Output of a DFT surrogate for possibly hypothetical materials (not first-principles results)

With ML-r2SCAN+rVV10 with HSE06 band edges, we obtain for a Cl-on-Se substitution in cubic InV<sub>4</sub>Se<sub>8</sub> (No. 216) (growth conditions giving the lowest defect formation energy) (remark: further charges may be stable) a formation energy with Fermi level at valence band top (charge +1) of 0.00 eV.
Calculations on a Fe vacancy in FeMoO4F (#14) (in the growth that favours it most) with ML-r2SCAN with HSE06 band edges (remark: further charges may be stable) yield a formation energy with Fermi level at valence band top (charge +1) of 2.75 eV.
Calculations on a Be-on-B substitution in rhombohedral In<sub>3</sub>BO<sub>6</sub> (No. 148) (growth conditions giving the lowest defect formation energy) with ML-r2SCAN with HSE06 band edges (remark: further charges may be stable) yield a formation energy with Fermi level at valence band top (charge +1) of 1.44 eV.
Calculations on La on Ca's site in CaAl2Te4 (P4/nbm) (in the growth that favours it most) with ML-r2SCAN+rVV10 with HSE06 band edges (remark: further charges may be stable) yield a formation energy with Fermi level at valence band top (charge +1) of -1.25 eV.
Calculations on an O-on-N substitution in orthorhombic Mg<sub>3</sub>WN<sub>4</sub> (No. 31) (growth conditions giving the lowest defect formation energy) with ML-r2SCAN with HSE06 band edges (remark: further charges may be stable) yield a formation energy with Fermi level at valence band top (charge +1) of -1.48 eV.
With ML-r2SCAN with HSE06 band edges, we obtain for a vanadium-on-Se substitution in monoclinic FeSbSe (No. 14) (growth conditions giving the lowest defect formation energy) (remark: further charges may be stable) a formation energy with Fermi level at valence band top (charge +1) of 1.35 eV.
With ML-r2SCAN with HSE06 band edges, we obtain for an O-on-F substitution in hexagonal TlCaF<sub>3</sub> (No. 194) (growth conditions giving the lowest defect formation energy) (remark: further charges may be stable) a formation energy with Fermi level at valence band top (charge +1) of 0.41 eV.
Calculations on a F-on-Se substitution in tetragonal SrSe<sub>3</sub> (No. 113) (growth conditions giving the lowest defect formation energy) with ML-r2SCAN+rVV10 with HSE06 band edges (remark: further charges may be stable) yield a formation energy with Fermi level at valence band top (charge +1) of 1.13 eV.
With ML-r2SCAN with HSE06 band edges, we obtain for a Cd antisite on the Li site in triclinic Li<sub>4</sub>Cd<sub>2</sub>Ge<sub>3</sub>S<sub>9</sub> (No. 2) (growth conditions giving the lowest defect formation energy) (remark: further charges may be stable) a formation energy with Fermi level at valence band top (charge +1) of -1.31 eV.
With ML-r2SCAN with HSE06 band edges, we obtain for interstitial H in AlN (F-43m) (in the growth that favours it most) (remark: further charges may be stable) a formation energy with Fermi level at valence band top (charge +1) of -0.38 eV.
Calculations on a H interstitial in monoclinic K<sub>3</sub>Al<sub>2</sub>As<sub>3</sub> (No. 11) (growth conditions giving the lowest defect formation energy) with ML-r2SCAN+rVV10 with HSE06 band edges (remark: further charges may be stable) yield a formation energy with Fermi level at valence band top (charge +1) of 0.51 eV.
With ML-r2SCAN+rVV10 with HSE06 band edges, we obtain for a Cl-on-S substitution in orthorhombic Ag<sub>2</sub>SnSe<sub>2</sub>S (No. 36) (growth conditions giving the lowest defect formation energy) (remark: further charges may be stable) a formation energy with Fermi level at valence band top (charge +1) of 0.42 eV.